Machine-learning estimates, not calculations

Formula  System  Functional  Binding energy (positive if they attract) (Fermi level at mid-gap) [eV]
monoclinic hafnium oxide  pair made of substitutional barium on the hafnium site and substitutional lanthanum on the hafnium site (Ba(Hf)–La(Hf))  surrogate HSE  -0.08